Formula	Symmetry	Functional	Result
TlKTe$_2$O$_5$S$_2$	C2	ML-DFT (r2SCAN)	effective mass of holes 1.48 m₀
Li40Ag8Te21S3	R3	ML-DFT (r2SCAN)	effective mass of holes 0.89 m₀
KC$_2$O$_2$N$_5$	P$\bar{1}$	ML-DFT (r2SCAN)	effective mass of holes 13.9 m₀
Na2Cu(SeO3)2	C2/m	ML-r²SCAN+rVV10	effective mass of holes 12.5 m₀
CsK2CoO2	I4/mmm	ML-DFT (r2SCAN)	effective mass of holes 13.9 m₀
ZnLiKP$_2$O$_7$	Pmc2$_1$	ML-DFT (r2SCAN)	effective mass of holes 7.2 m₀
CuNa$_2$P$_4$O$_{12}$	Ibca	ML-DFT (r2SCAN)	effective mass of holes 15.2 m₀
Ga$_{12}$CdP$_{12}$S	P$\bar{4}$2$_1$c	ML-HSE06 with spin-orbit coupling where it matters, averaged at 300 K, over all directions	HSE06 mean hole effective mass m$_h$* 0.55 m₀
Ca$_2$TeAt$_2$	P$\bar{3}$m1	ML-r²SCAN+rVV10	effective mass of holes 0.82 m₀
Na2CaCl4	Imma	ML-r²SCAN+rVV10	effective mass of holes 3.4 m₀
SrHfGeO5	C2/c	ML-DFT (r2SCAN)	effective mass of holes 2.34 m₀
Co$_2$TiZrSb$_2$O$_{12}$	C2/c	ML-r²SCAN+U	effective mass of holes 3.3 m₀